None of the values below was calculated or measured; each is a machine-learned estimate of what the named method would yield. Some random noise has been added.

Our estimated DFT-r2SCAN estimate of the bulk-to-interface segregation energy for SrSi on SiGe(110) with interstitial vanadium at the interface (remark: an idealized interface) is -0.94 eV.
The segregation energy per dopant atom obtained with estimated DFT-r2SCAN for substitutional B on the Si site at the interface that Si(001) forms with PdSn₃ (remark: an idealized interface) is about -0.36 eV.
For interstitial Mn located at the SiGe(001)/NbSi₂ boundary (remark: an idealized interface), we find the estimated DFT-r2SCAN best-site segregation energy to be -3.3 eV.
The estimated DFT-HSE06 prediction for the E_b (positive = bound) for neutral pair from neutral constituents of the Na–Ti complex (Na_{i}–Ti_{i}) in monoclinic gallium(III) oxide is about -0.27 eV.
Here the bulk-to-interface transfer energy (dopant energy at the best interface site minus that in the semiconductor) for one S atom in place of a host Si atom placed at the ZrNi₂Si₂-on-Si(001) interface (remark: an idealized interface) is given by estimated DFT-r2SCAN as -2.36 eV.
Modelling Nb on Zr's site next to S on O's site in monoclinic ZrO2 (P21/c) with estimated DFT-HSE06, one finds that the pairing energy (positive = bound) for neutral defects is -0.1 eV.
Within estimated DFT-r2SCAN, the segregation energy (best interface site versus semiconductor bulk, negative values favour pile-up) for an interstitial Ru atom in the interfacial region of Zr₅Ge₃/Si(111) (remark: an idealized interface) comes to -2.24 eV.
Within the estimated DFT-r2SCAN approximation, the best-site segregation energy (interface minus semiconductor interior) for an extra Fe atom between lattice sites located at the Ge(111)/ZrSi boundary (remark: an idealized interface) takes the value -3.09 eV.
Result for substitutional Te on the Si site at the Zr₅Ge₃/Si(110) interface (remark: an idealized interface), estimated DFT-r2SCAN level, best-site segregation energy (interface minus semiconductor interior): -2.1 eV.
